Properties predicted by machine learning (not simulated directly)

With ML-DFT (r2SCAN), we obtain for Sc3NS3 in Cm an electron polaron mass of 1.29 m_e.
Calculations on GdLi2 in I4/mmm with ML-DFT (r2SCAN) yield a sunlight absorbed by an opaque piece of 39.0 %.
Calculations on CeHf7 in Fm-3m with ML-DFT (r2SCAN) yield a density of 12.6 g/cm³.
With ML-DFT (r2SCAN), we obtain for Sc2PtSb in Pmm2 an interband ε2 (0.5 eV) of 18.9.